These calculated values have been blurred a little, so none is exact

We ran approximate HSE06 on diffusing Mg interstitials, q = +2 in monoclinic HfO2 and found that its migration barrier (within the (-1 0 2) plane) is 2.8 eV.